Machine-learning estimates, not calculations

{"compound": "bixbyite In2O3", "space_group": "#206", "system": "complex of a Mn interstitial defect and a Be interstitial defect", "method": "surrogate HSE06", "remark": "shallow levels aren't counted", "(+4/+5) thermodynamic transition level below the conduction band edge [eV]": 1.73}
{"compound": "MgO", "space_group": "Fm-3m", "system": "Be on Mg's site next to Sb on Mg's site", "method": "surrogate HSE06", "remark": "shallow levels aren't counted", "(+1/+3) thermodynamic transition level below the conduction band edge [eV]": 3.65}
{"compound": "zinc-blende SiC", "system": "complex of a C antisite on the Si site and Bi incorporated on the C sublattice", "method": "ML-HSE06", "remark": "shallow levels aren't counted", "(+1/+2) thermodynamic transition level below the conduction band edge [eV]": 1.8}
{"compound": "beta-Ga2O3", "space_group": "C2/m", "system": "Ge on Ga's site next to interstitial K", "method": "ML-HSE06", "remark": "shallow levels aren't counted", "(0/+2) thermodynamic transition level below the conduction band edge [eV]": 0.09}
{"compound": "HfO2", "space_group": "#29", "system": "complex of W incorporated on the Hf sublattice and Mg incorporated on the Hf sublattice", "method": "estimated HSE06", "remark": "shallow levels aren't counted", "(−1/0) thermodynamic transition level below the conduction band edge [eV]": 2.66}
{"compound": "diamond (C)", "system": "complex of a Fe interstitial defect and a lattice vacancy", "method": "surrogate HSE06", "remark": "shallow levels aren't counted", "(−1/0) thermodynamic transition level below the conduction band edge [eV]": 2.26}
{"compound": "wurtzite AlN", "space_group": "P63mc", "system": "P on Al's site next to Zn on Al's site", "method": "surrogate HSE06", "remark": "shallow levels aren't counted", "(−3/−1) thermodynamic transition level below the conduction band edge [eV]": 0.19}